{"formula": "C20H6F8N6O6", "sg": "P-1", "xc": "ML-r2SCAN+rVV10", "formation energy [eV per atom]": -0.43}